Approximate values from a learned model for real and hypothetical materials (not simulated directly)

ordered VGe0.5Sn1.5 (space group C2221, No. 20) / ML-DFT (r2SCAN) / best-axis ρλ: 26.4 ×10⁻¹⁶ Ω m²
GaMgTe3 (space group P21/m, No. 11) / ML-r2SCAN+rVV10 / best-axis ρλ: 18.0 ×10⁻¹⁶ Ω m²
Ba3Ir2Zn2 (space group C2/m, No. 12) / ML-DFT (r2SCAN) / best-axis ρλ: 23.5 ×10⁻¹⁶ Ω m²
MnPd2Zn (space group P4/mmm, No. 123) / ML-DFT (r2SCAN) / best-axis ρλ: 18.0 ×10⁻¹⁶ Ω m²
Al4Fe3Nb (space group P4/mmm, No. 123) / ML-DFT (r2SCAN) / best-axis ρλ: 16.6 ×10⁻¹⁶ Ω m²
Y4PdIr2 (space group R-3m) / ML-DFT (r2SCAN) / best-axis ρλ: 15.9 ×10⁻¹⁶ Ω m²
Au2Cu6Ga9SnZr9 (space group P-62m, No. 189) / ML-DFT (r2SCAN) / best-axis ρλ: 26.8 ×10⁻¹⁶ Ω m²
Al2Rh4Sr3 (space group C2/m, No. 12) / ML-DFT (r2SCAN) / best-axis ρλ: 15.5 ×10⁻¹⁶ Ω m²
CRuSc2Sn (space group P4/mmm, No. 123) / ML-DFT (r2SCAN) / best-axis ρλ: 10.6 ×10⁻¹⁶ Ω m²
Y5Al2Se2 (space group Cmce) / ML-DFT (r2SCAN) / best-axis ρλ: 33.6 ×10⁻¹⁶ Ω m²
Ho4In2Nb2O3Tl2 (space group P1, No. 1) / ML-DFT (r2SCAN) / best-axis ρλ: 24.6 ×10⁻¹⁶ Ω m²
Bi4Ir9Mg16Ni6Rh14 (space group Pmn21, No. 31) / ML-DFT (r2SCAN) / best-axis ρλ: 14.0 ×10⁻¹⁶ Ω m²
As4PS3Y8 (space group R-3m, No. 166) / ML-DFT (r2SCAN) / best-axis ρλ: 20.0 ×10⁻¹⁶ Ω m²
La2ZrS (space group R3m) / ML-DFT (r2SCAN) / best-axis ρλ: 22.4 ×10⁻¹⁶ Ω m²
InNb6 (space group I4/mmm, No. 139) / ML-DFT (r2SCAN) / best-axis ρλ: 9.2 ×10⁻¹⁶ Ω m²
Al8Cu4Zr (space group I4/mmm, No. 139) / ML-DFT (r2SCAN) / best-axis ρλ: 17.6 ×10⁻¹⁶ Ω m²